Machine-learning estimates for materials that may not exist (not simulated directly)

FeNi₂Pt in P4₂/mmc, single Pt ↔ Fe site swap, charge: 0 by ML-DFT-r2SCAN => energy cost of swapping two nearby atoms 0.5 eV
Sr2SiGeSe5 in P2/m, Ge and Sr on each other's sites, charge: 0 by ML-r2SCAN+rVV10 => energy cost of swapping two nearby atoms 1.7 eV
MnFe4Al3 in Im-3m, Al and Fe on each other's sites, charge: 0 by ML-DFT-r2SCAN => energy cost of swapping two nearby atoms 0.3 eV
CuPdZn in Cmcm, single Pd ↔ Zn site swap, charge: 0 by ML-DFT-r2SCAN => energy cost of swapping two nearby atoms 0.7 eV
Gd₅In₂O₁₂ in C2, single In ↔ Gd site swap, charge: 0 by ML-r2SCAN+U => energy cost of swapping two nearby atoms 0.5 eV
Sm₃DyHo₄ in Pmn2₁, single Dy ↔ Sm site swap, charge: 0 by ML-DFT-r2SCAN => energy cost of swapping two nearby atoms -0.1 eV
CsMoTcO7 in Pmn21, Cs and Mo on each other's sites, charge: 0 by ML-DFT-r2SCAN => energy cost of swapping two nearby atoms 5.3 eV
Pd₆Cu₂Ga in Fmmm, single Ga ↔ Pd site swap, charge: 0 by ML-DFT-r2SCAN => energy cost of swapping two nearby atoms 0.8 eV
K2CuInSb2 in Ibam, Sb and In on each other's sites, charge: 0 by ML-DFT-r2SCAN => energy cost of swapping two nearby atoms 1.5 eV
PtB₂ in P6/mmm, single B ↔ Pt site swap, charge: 0 by ML-DFT-r2SCAN => energy cost of swapping two nearby atoms 2.7 eV
Li₂CaTiO₄ in Pnma, single Li ↔ Ca site swap, charge: 0 by ML-DFT-r2SCAN => energy cost of swapping two nearby atoms 1.6 eV
KSi₃As₂P in Pbam, single K ↔ P site swap, charge: 0 by ML-DFT-r2SCAN => energy cost of swapping two nearby atoms 3.1 eV
Ta2S3 in C2/m, Ta and S on each other's sites, charge: 0 by ML-r2SCAN+rVV10 => energy cost of swapping two nearby atoms 7.1 eV
TiP₂O₇ in C2/c, single O ↔ Ti site swap, charge: 0 by ML-r2SCAN+U => energy cost of swapping two nearby atoms 10.9 eV
Y₄Pt₃Au in Pmm2, single Y ↔ Au site swap, charge: 0 by ML-DFT-r2SCAN => energy cost of swapping two nearby atoms 2.5 eV
Nd₁₉Ti₈N₇ in Fm-3m, single Nd ↔ Ti site swap, charge: 0 by ML-DFT-r2SCAN => energy cost of swapping two nearby atoms 1.4 eV
MoRh6Ir2 in P312, Rh and Mo on each other's sites, charge: 0 by ML-DFT-r2SCAN => energy cost of swapping two nearby atoms 0.3 eV
Na2CuGaBr7 in C2/c, Cu and Ga on each other's sites, charge: 0 by ML-DFT-r2SCAN => energy cost of swapping two nearby atoms 0.7 eV
Hf₅ZrCr₃C₈ in C2/m, single Hf ↔ Zr site swap, charge: 0 by ML-DFT-r2SCAN => energy cost of swapping two nearby atoms -0.1 eV
La₅AuGe₃ in P-62m, single Au ↔ La site swap, charge: 0 by ML-DFT-r2SCAN => energy cost of swapping two nearby atoms 2.2 eV
Au4In in Imma, Au and In on each other's sites, charge: 0 by ML-DFT-r2SCAN => energy cost of swapping two nearby atoms 0.3 eV
NaBSe₂ in I-42d, single Na ↔ B site swap, charge: 0 by ML-DFT-r2SCAN => energy cost of swapping two nearby atoms 3.2 eV
CdSnTe₂ in Pmn2₁, single Cd ↔ Sn site swap, charge: 0 by ML-r2SCAN+rVV10 => energy cost of swapping two nearby atoms 0.1 eV
Fe2GaN in P63/mmc, Ga and Fe on each other's sites, charge: 0 by ML-DFT-r2SCAN => energy cost of swapping two nearby atoms 1.9 eV